Estimates, from a fitted model

# ML-estimated bulk modulus [gigapascals]; ML-estimated hardness [GPa]; ML-estimated Young modulus [gigapascals]; ML-estimated atomic volume [Å³/atom]
HMgO2: 63 4.82 121 8.6
Ba0.94Ca0.06In2Se4: 29.2 1.65 41.3 31
Al9EuLa2: 67 3.58 108 22
Li2Fe2S3O12: 54 4.06 82 11.6
Fe5HoO11Ru2: 177 9.6 170 10.9
LiPO2: 36.3 3.36 52 12.3
EuO3Sm: 143 8.1 171 14.7
LaPt0.1B1.9: 117 11.8 199 15.0